Machine-learning estimates, not calculations

HfO2 in Pca21, La on the Hf site next to interstitial Mn; estimated HSE06 (remark: shallow levels aren't counted); thermodynamic -3/-4 level above the valence band: 5.78 eV